Rough figures, taken from calculations and perturbed at random

formula, symmetry, system, method, remark, result
4H-SiC, -, Al on Si's site next to a vacancy of C, approximate HSE06, -, association energy for Al_Si(-1) + v_C(-1) → Al_Si–v_C(-2) 0.12 eV
SiO2, -, "Ag atom at an interstitial site carrying total charge 0, α-quartz, unpaired electrons: 1", approximate r2SCAN, "The lowest form's or the saddle's largest moves, in the smaller cell and then in HSE06, add up to over 0.8 Å, so HSE06's value is less sure", migration enthalpy (along [0 0 1]) 0.1 eV
GaSb, F-43m, "vanadium hopping between interstitial positions, zinc-blende, charge state +2, unpaired electrons: 3", approximate DFT (r2SCAN), -, three-dimensional migration energy 0.92 eV
YF3, Pnma, "B_i in the +3 charge state, orthorhombic", approximate r2SCAN, -, kinetic barrier to long-range diffusion (along [0 1 0]) 1.41 eV
alpha-Al2O3, R-3c, F_O-O_i pair, approximate HSE06, the host may rearrange around F_O–O_i(+2); the host may rearrange around F_O–O_i(+1), +2/+1 charge-state transition energy above the VBM 0.65 eV
zinc-blende ZnTe, -, Cl on Te's site next to a vacancy of Zn, approximate HSE06, the host may rearrange around Cl_Te(-1), binding energy when E_F lies at the conduction band's bottom 0.31 eV
cubic Sc2O3, Ia-3, N atom occupying an O site, approximate HSE06, -, transition level for +2/0 relative to the VBM 2.44 eV
HfZrO4, Pc, "1NN complex of substitutional Y on the Zr site with one Al atom in place of a host Hf atom, an ordered alloy", approximate HSE06, the host may rearrange around Al_Hf–Y_Zr(0), neutral-state association energy 1.18 eV